Surrogate-model predictions

1. cubic BaO(100) covered by hexagonal Ru(10-10): surrogate r2SCAN+rVV10 (remark: this method failed a lab check: work of separation) work of interfacial separation 1.37 J/m2